Predictions of a model fitted to DFT:

When ZrMoO4 (space group I41md, #109) is calculated with ML-r2SCAN, the enthalpy of formation is -2.83 eV/atom.